Surrogate-model predictions for materials that may not exist (not calculations)

Within ML-r2SCAN, quasi-harmonic to first order, Ba3B14 (P4/mmm) is found to have a mean linear thermal expansion at 300 K by r2SCAN of 7 10⁻⁶/K.

Nb3SeZn3 (P63/m) was studied in ML-r2SCAN+rVV10, quasi-harmonic to first order, where its mean linear thermal expansion at 300 K by r2SCAN equals 10 10⁻⁶/K.

SrGeN2 (Pna21) was studied in ML-r2SCAN meta-GGA, where its mean linear thermal expansion at 300 K equals 7 ppm/K.

VMo3 (Immm) was studied in ML-r2SCAN meta-GGA, where its mean linear thermal expansion at 300 K equals 6 ppm/K.

OsIrSiP7 (P21) was studied in ML-r2SCAN, quasi-harmonic to first order, where its mean linear thermal expansion at 300 K by r2SCAN equals 5 10⁻⁶/K.

GaGe6As (I-42m) was studied in ML-r2SCAN+rVV10, where its mean linear thermal expansion at 300 K equals 6 ppm/K.

Within ML-r2SCAN, quasi-harmonic to first order, ZnScAlO4 (P4122) is found to have a mean linear thermal expansion at 300 K by r2SCAN of 7 10⁻⁶/K.

Within ML-r2SCAN meta-GGA, SrC3 (P63/mmc) is found to have a mean linear thermal expansion at 300 K of 13 ppm/K.

ZnAlAsSe (R3c) was studied in ML-r2SCAN meta-GGA, where its mean linear thermal expansion at 300 K equals 7 ppm/K.

Si6Ni5As4Ru2Rh3 (R3m) was studied in ML-r2SCAN, quasi-harmonic to first order, where its mean linear thermal expansion at 300 K by r2SCAN equals 9 10⁻⁶/K.

Within ML-r2SCAN meta-GGA, CoInSn (Fddd) is found to have a mean linear thermal expansion at 300 K of 17 ppm/K.

Within ML-r2SCAN meta-GGA, RaTiO3 (R3m) is found to have a mean linear thermal expansion at 300 K of 11 ppm/K.